Estimates, from a fitted model

Table. ML-estimated mean atomic volume [Å³ per atom].
ZrSr₂ = 41
Rb2FeH2Te5N6O2 = 21
NdHg₆P₄Br₆ = 27
CaNdAl₂O₆ = 10.4
RbICl4 = 32
Ca2ZnP2 = 22
Mg₃B₅P₃O₆ = 12.1
LiCa₂ReAs₄ = 22